Estimates, from a fitted model

# ML-estimated polycrystalline bulk modulus [gigapascals]; ML-estimated linear thermal expansion coefficient [10⁻⁶ K⁻¹]
Bi2Te2.82S0.18 35.8 15.5
Ce0.85Tm0.15 21.7 7.7
Pd0.99Rh0.01Ni3 184 13.0
Rb0.04K2.96Sb 13.7 36.5
Pr5Mo10Pt24 207 9.4
Nd0.2Gd0.8 35.5 12.1
Nb2.6Sn0.9Ta0.4 166 9.3
Lu0.44Y0.56 43.7 9.5
HfTa12 191 6.6
Al3Ge 74 18.6
Mo(OH)2 68 15.3
KCaZn2F7 60 14.4
samarium pyrogermanate 139 6.7
CsInSe1.25Te0.75 17.0 22.8
PBi 43.8 12.0
hexagonal Ba5As3 (P6_3/mcm, No. 193) 33.6 18.4
Fe2PdCl8 16.4 21.1
GaVO4 111 7.5
Zn3N0.98O0.045Se0.005 95 16.4
LiBrO3 30.4 43.2
Cr3Sb5.35Te1.65 70 11.6
Ba2LaTaO6 130 7.1
LaMn0.76Ga0.24O3 153 10.8
Lu2Mo2O7 182 8.1
VRuP 221 8.8
FeGe(OBr)6 20.9 21.5
CaLaIO2 47.7 15.5
TlSn2 41.1 22.6
TbP0.85Sb0.15 88 9.7
NbAg5O5 77 12.8
Ga0.413Co0.422Se0.7S0.3 43.1 11.1
LiCaBe2F7 58 15.9